# Approximate values from a learned model for real and hypothetical materials

ZrCuGdYO₆ (P2₁) by ML-HSE => static relative permittivity 24.4
YCrS₃ (Pnma) by ML-r2SCAN and HSE06 => static relative permittivity 17.9
V2OF8 (Cc) by ML-r2SCAN+U and HSE06 => static relative permittivity 5.88
TaHfBiO₆ (P2₁2₁2₁) by ML-HSE => static relative permittivity 46.2
TiHf₇Sr₄SiO₂₂ (P1̄) by ML-r2SCAN and HSE06 => static relative permittivity 17.0
MgBeS2 (Pmn21) by ML-r2SCAN and r2SCAN+rVV10 => static relative permittivity 7.2
ScBa₂F₇ (C2/c) by ML-r2SCAN0 => static relative permittivity 10.0
NaFeO₄Se (P2₁/c) by ML-r2SCAN and HSE06 => static relative permittivity 9.8